These calculated values have been blurred a little, so none is exact.

Next is Ca on Ga's site next to Ca on Ga's site in wurtzite GaN (P63mc), where approximate r2SCAN puts the lowest energy found relative to the nearest pair (charge -2, 4.5 Å apart) at -0.26 eV.
Approximate r2SCAN (VASP, relaxed, k points: 4, spin orbit: False) segregation energy from the bulk for substitutional P on Si site 1 of plane 4, with 4 Si nearest neighbors, in sample 3 of an amorphous Pt₀.₅₀Si₀.₅₀ contact to Si: about -0.58 eV.
For diffusion of hafnium-site titanium via hafnium vacancies in monoclinic hafnium dioxide (q = -4), approximate HSE06 gives the top of the highest hop in which the guest moves as 2.41 eV.
In approximate dielectric-dependent hybrid+SOC, the electron barrier from the first layer into the second associated with the SrTiO₃/NaNbO₃ heterojunction, (001) orientation, at the in-plane lattice constant of KTaO₃ (remark: this method failed a lab check: barrier for electrons) is -0.26 eV.
The approximate r2SCAN (Ansatz, on VASP's structure, k points: 4, spin orbit: False) functional places the segregation energy from the bulk for Sn for Si in plane 3 (site 1, with 1 Ge and 3 Si as neighbours) at a contact of amorphous Ti0.50(Si,Ge)0.50 on Si0.5Ge0.5, sample 13 at about 0.2 eV.
Q: What is the approximate r2SCAN segregation energy (from the interior of Ge) for B substituting for Ge at the interface between GaAs and the Ge(001) substrate (0.78·10¹⁴ at./cm²)? A: -0.05 eV.
In the case of the Al₀.₆₂₅In₀.₃₇₅P/GaP heterojunction, (001) orientation, at the in-plane lattice constant of GaP, the hole barrier from the first layer into the second from approximate HSE06+SOC is about -0.31 eV.
[approximate r2SCAN] The unrelaxed work of separation for Mn/a-HfO₂ (remark: a learned potential made the glass) is 2.89 J/m².
For diffusion of interstitial potassium in α-quartz silicon dioxide (q = +1), approximate r2SCAN gives the migration barrier (along [0 0 1]) as about 0.3 eV.
At the approximate HSE06 level, the segregation energy (from the interior of In0.5Ga0.5As) for Te incorporated on the As sublattice at the In₀.₅Al₀.₅As-on-In₀.₅Ga₀.₅As(001) interface (1.44·10¹⁴ at./cm²) is 0.12 eV.
The predicted binding energy (positive if they attract) (C_O(-1) + C_O(0) → C_O–C_O(-1)) for a defect pair of a carbon-for-oxygen substitution and a carbon-for-oxygen substitution in beta-gallia (C2/m), using approximate r2SCAN, is 3.01 eV.
The approximate HSE06 result for the binding energy (positive if they attract) (Fermi level at mid-gap) of a defect pair of a gallium-for-zirconium substitution and a scandium-for-zirconium substitution in m-zirconium oxide is 0.12 eV.
